Estimated by a model fitted to DFT

## TiRe(100) (Pm$\bar{3}$m)/Pd$_2$Ge(10$\bar{1}$0) (P$\bar{6}$2m) interface
ML-r²SCAN+rVV10 results
work of separation: 4.2 J/m²

## P212121 KAs(001) on P42/mnm MnF2(110)
ML-r²SCAN+rVV10 results
work of separation: 0.74 J/m²

## P6/mmm ThNi2(0001) on C2/m Ga2O3(100)
ML-r²SCAN+rVV10 results
remark: this method failed a lab check: work of separation
work of separation: 1.87 J/m²

## PbI$_2$(0001) (P6$_3$mc)/MgAl$_2$Se$_4$(0001) (R$\bar{3}$m) interface
ML-r²SCAN+rVV10 results
work of separation: 0.17 J/m²